- GaAsSb (31.25% Sb)–InGaAs (12.5% In) heterointerface (substrate: GaAs(001)): ML-HSE06 + SOC (remark: this method failed a lab check) ΔE_c (In0.125Ga0.875As relative to GaAs0.6875Sb0.3125) -0.22 eV
- ZnCdSe (43.75% Zn)–Al0.25Ga0.75As0.8125Sb0.1875 heterointerface (substrate: InP(001)): ML-HSE06 + SOC (remark: this method failed a lab check) ΔE_c (Al0.25Ga0.75As0.8125Sb0.1875 relative to Zn0.4375Cd0.5625Se) 0.32 eV
- ZnCdSe (68.75% Zn)–SiGe (90.625% Ge) heterointerface (substrate: AlAs0.8125P0.1875(001)): ML-HSE06 + SOC (remark: this method failed a lab check) ΔE_c (Si0.09375Ge0.90625 relative to Zn0.6875Cd0.3125Se) 0.22 eV
- In0.1875Ga0.8125As0.6875Sb0.3125–In0.6875Al0.25Ga0.0625As0.5P0.5 heterointerface (substrate: GaSb(001)): ML-HSE06 + SOC (remark: this method failed a lab check) ΔE_c (In0.6875Al0.25Ga0.0625As0.5P0.5 relative to In0.1875Ga0.8125As0.6875Sb0.3125) 0.28 eV
- GaAs0.1875Sb0.8125/In0.1875Al0.6875Ga0.125As0.125Sb0.875 on Al0.625Ga0.375Sb(001): ML-HSE06 + SOC (remark: this method failed a lab check) ΔE_c (In0.1875Al0.6875Ga0.125As0.125Sb0.875 relative to GaAs0.1875Sb0.8125) 0.74 eV
- MgSe0.1875Te0.8125/Zn0.25Mg0.75Te on Zn0.1875Cd0.8125Te(001): ML-HSE06 + SOC (remark: this method failed a lab check) ΔE_c (Zn0.25Mg0.75Te relative to MgSe0.1875Te0.8125) 0.00 eV
- In0.25Ga0.75As0.6875Sb0.3125–InGaP (62.5% In) heterointerface (substrate: InP(001)): ML-HSE06 + SOC (remark: this method failed a lab check) ΔE_c (In0.625Ga0.375P relative to In0.25Ga0.75As0.6875Sb0.3125) 0.21 eV
- Ge/Si0.15625Ge0.84375 on Si0.59375Ge0.40625(001): ML-HSE06 + SOC (remark: this method failed a lab check) ΔE_c (Si0.15625Ge0.84375 relative to Ge) -0.06 eV
- GaAsSb (43.75% Sb)–In0.5625Al0.4375As0.4375P0.5625 heterointerface (substrate: AlAs0.5P0.5(110)): ML-HSE06 + SOC (remark: this method failed a lab check) ΔE_c (In0.5625Al0.4375As0.4375P0.5625 relative to GaAs0.5625Sb0.4375) 0.00 eV
- InAlP (81.25% In)–ZnSTe (62.5% Te) heterointerface (substrate: In0.375Ga0.625As(001)): ML-HSE06 + SOC (remark: this method failed a lab check) ΔE_c (ZnS0.375Te0.625 relative to In0.8125Al0.1875P) 0.34 eV
- GaAs–In0.0625Al0.1875Ga0.75As0.8125Sb0.1875 heterointerface (substrate: Ge(110)): ML-HSE06 + SOC (remark: this method failed a lab check) ΔE_c (In0.0625Al0.1875Ga0.75As0.8125Sb0.1875 relative to GaAs) 0.13 eV
- CdS0.4375Se0.4375Te0.125–AlGaSb (18.75% Al) heterointerface (substrate: GaSb(001)): ML-HSE06 + SOC (remark: this method failed a lab check) ΔE_c (Al0.1875Ga0.8125Sb relative to CdS0.4375Se0.4375Te0.125) 0.75 eV
- InAlP (93.75% In)–MgSeTe (37.5% Te) heterointerface (substrate: GaAs0.3125Sb0.6875(001)): ML-HSE06 + SOC (remark: this method failed a lab check) ΔE_c (MgSe0.625Te0.375 relative to In0.9375Al0.0625P) 0.88 eV
- Zn0.4375Mg0.5625Se/GaAs on InP(001): ML-HSE06 + SOC (remark: this method failed a lab check) ΔE_c (GaAs relative to Zn0.4375Mg0.5625Se) -0.56 eV
- ZnCdS (18.75% Zn)–In0.25Al0.75As0.8125Sb0.1875 heterointerface (substrate: In0.5625Ga0.4375As(001)): ML-HSE06 + SOC (remark: this method failed a lab check) ΔE_c (In0.25Al0.75As0.8125Sb0.1875 relative to Zn0.1875Cd0.8125S) 0.82 eV
- In0.75Al0.25As0.625P0.375–MgSSe (56.25% Se) heterointerface (substrate: InP(001)): ML-HSE06 + SOC (remark: this method failed a lab check) ΔE_c (MgS0.4375Se0.5625 relative to In0.75Al0.25As0.625P0.375) 0.72 eV